A fitted model's guesses for materials that may not exist

Q: What does ML-r²SCAN+rVV10 with HSE06 band edges give for Cmcm ZrSi2(001) on P4/nmm SrHBr(001) (remark: this method failed a lab check)?
A: The Schottky barrier Φn is 1.95 eV.

Task: estimate the ML-r²SCAN+rVV10 with HSE06 band edges result for P4/mmm CoPt(001) on P4/nmm BaZrN2(001) (remark: this method failed a lab check).
Answer: Schottky barrier Φn 1.18 eV

Q: What does ML-r²SCAN+rVV10 with HSE06 band edges give for Au(100) on top of SrCN2(01-12), lattice match 2 (remark: this method failed a lab check)?
A: The Schottky barrier Φn is 2.92 eV.

Q: What does ML-r²SCAN+rVV10 with HSE06 band edges give for ThGe(100) on top of Ba3V2O8(01-12) (remark: this method failed a lab check)?
A: The Schottky barrier Φn is 0.74 eV.

Task: estimate the ML-r²SCAN+rVV10 with HSE06 band edges result for Y2C(10-14) on top of ZnO(0001)A (remark: this method failed a lab check).
Answer: Schottky barrier Φn 0.05 eV

Task: estimate the ML-r²SCAN+rVV10 with HSE06 band edges result for Zr(0001) on top of Bi2Te3(0001) (remark: this method failed a lab check).
Answer: Schottky barrier Φn -0.60 eV

Q: What does ML-r²SCAN+rVV10 with HSE06 band edges give for ZrSi2(010) on top of La3TaO7(001), lattice match 2 (remark: this method failed a lab check)?
A: The Schottky barrier Φn is 1.21 eV.

Task: estimate the ML-r²SCAN+rVV10 with HSE06 band edges result for MoSi2(001) on top of K3OI(100) (remark: this method failed a lab check).
Answer: Schottky barrier Φn 0.23 eV

Task: estimate the ML-r²SCAN+rVV10 with HSE06 band edges result for P4/mmm CoPt(100) on P63/mmc InGaO3(0001), fit 2 (remark: this method failed a lab check).
Answer: Schottky barrier Φn 0.22 eV

Task: estimate the ML-r²SCAN+rVV10 with HSE06 band edges result for Nb(100) on top of ThOTe(001) (remark: this method failed a lab check).
Answer: Schottky barrier Φn -0.23 eV

Task: estimate the ML-r²SCAN+rVV10 with HSE06 band edges result for P63/mmc WB2(0001) on Pn-3m Cu2O(110) (remark: this method failed a lab check).
Answer: Schottky barrier Φn 0.84 eV

Q: What does ML-r²SCAN+rVV10 with HSE06 band edges give for I4/m Ti5Te4(110) on R-3m KSmS2(10-14) (remark: this method failed a lab check; 4f levels left out)?
A: The Schottky barrier Φn is 0.69 eV.

Q: What does ML-r²SCAN+rVV10 with HSE06 band edges give for Im-3m Nb(110) on P63/mmc YSF(10-10) (remark: this method failed a lab check)?
A: The Schottky barrier Φn is 0.58 eV.

Q: What does ML-r²SCAN+rVV10 with HSE06 band edges give for LaS(100) on top of Dy2O3(110) (remark: this method failed a lab check; 4f levels left out)?
A: The Schottky barrier Φn is 0.91 eV.

Q: What does ML-r²SCAN+rVV10 with HSE06 band edges give for HfTe3(10-1) on top of As2Te3(001) (remark: this method failed a lab check)?
A: The Schottky barrier Φn is 0.40 eV.

Task: estimate the ML-r²SCAN+rVV10 with HSE06 band edges result for AuZn(111) on top of LuNiSb(110) (remark: this method failed a lab check).
Answer: Schottky barrier Φn 0.28 eV

Task: estimate the ML-r²SCAN+rVV10 with HSE06 band edges result for LaPd3(110) on top of MgS(100) (remark: this method failed a lab check).
Answer: Schottky barrier Φn 1.52 eV

Q: What does ML-r²SCAN+rVV10 with HSE06 band edges give for ZrRu(100) on top of t-HfO2(100), lattice match 3 (remark: this method failed a lab check)?
A: The Schottky barrier Φn is 1.79 eV.

Q: What does ML-r²SCAN+rVV10 with HSE06 band edges give for ZrB2(0001) on top of TiS2(0001) (remark: this method failed a lab check)?
A: The Schottky barrier Φn is 0.14 eV.

Task: estimate the ML-r²SCAN+rVV10 with HSE06 band edges result for Cu(110) on top of K2O(110) (remark: this method failed a lab check).
Answer: Schottky barrier Φn 0.99 eV

Q: What does ML-r²SCAN+rVV10 with HSE06 band edges give for Cu15Si4(100) on top of HfS2(0001) (remark: this method failed a lab check)?
A: The Schottky barrier Φn is 0.23 eV.

Task: estimate the ML-r²SCAN+rVV10 with HSE06 band edges result for Zr(0001) on top of FeAs2(010), lattice match 4 (remark: this method failed a lab check).
Answer: Schottky barrier Φn 0.39 eV

Q: What does ML-r²SCAN+rVV10 with HSE06 band edges give for Ti(0001) on top of SiO2(100) (P4_12_12), lattice match 4 (remark: this method failed a lab check)?
A: The Schottky barrier Φn is 2.40 eV.

Task: estimate the ML-r²SCAN+rVV10 with HSE06 band edges result for hexagonal Co(0001) on top of Zn2SnO4(001) [spinel (100)] (remark: this method failed a lab check).
Answer: Schottky barrier Φn 0.25 eV

Task: estimate the ML-r²SCAN+rVV10 with HSE06 band edges result for Al(100) on top of ZrSe3(001) (remark: this method failed a lab check).
Answer: Schottky barrier Φn 0.20 eV

Task: estimate the ML-r²SCAN+rVV10 with HSE06 band edges result for WN(10-10) on top of FeGa3(001) (remark: this method failed a lab check).
Answer: Schottky barrier Φn 0.41 eV

Task: estimate the ML-r²SCAN+rVV10 with HSE06 band edges result for Nb2C(100) on top of cubic GaN(100), lattice match 3 (remark: this method failed a lab check).
Answer: Schottky barrier Φn 0.89 eV

Q: What does ML-r²SCAN+rVV10 with HSE06 band edges give for P-3m1 ZrTe2(0001) on Pnma Sn2S3(101) (remark: this method failed a lab check)?
A: The Schottky barrier Φn is 0.90 eV.

Task: estimate the ML-r²SCAN+rVV10 with HSE06 band edges result for Fm-3m Al(111) on P6322 BaAl2O4(0001) (remark: this method failed a lab check).
Answer: Schottky barrier Φn 1.08 eV

Task: estimate the ML-r²SCAN+rVV10 with HSE06 band edges result for Pm-3m RuAl(100) on P-3m1 SnSe2(0001) (remark: this method failed a lab check).
Answer: Schottky barrier Φn 0.15 eV

Q: What does ML-r²SCAN+rVV10 with HSE06 band edges give for Fm-3m Ni(110) on P212121 As2O5(100) (remark: this method failed a lab check)?
A: The Schottky barrier Φn is 0.16 eV.

Q: What does ML-r²SCAN+rVV10 with HSE06 band edges give for ScRh3(100) on top of YSF(0001) (remark: this method failed a lab check)?
A: The Schottky barrier Φn is 0.95 eV.